Neural-network predictions for real and hypothetical materials

With ML-HSE, we obtain for Sr2TaN3 (space group Cmc21, orthorhombic) a static εr of 10.8.
Calculations on praseodymium zirconate (space group Fd-3m, cubic) with ML-r2SCANh yield an ion-clamped dielectric constant of 4.21.
Calculations on a-Fe52Zr18B30 (at.%) with ML-r²SCAN (remark: a learned potential made the glass; the modulus is about 15% above a fully relaxed glass's) yield an E-modulus of 165 GPa.
With ML-r²SCAN, we obtain for the (10-12) surface of Rb2LiInH6 (space group P-3m1) a surface energy of 0.22 J/m2.